## Tl (0001) deposited on TiSi (001) (FeB type)
ML-r2SCAN+rVV10 results
remark: this method failed a lab check
work of separation: 1.3 J/m²

## Fe (110) deposited on ZrSi (111) (FeB type)
ML-r2SCAN+rVV10 results
remark: this method failed a lab check
work of separation: 3.7 J/m²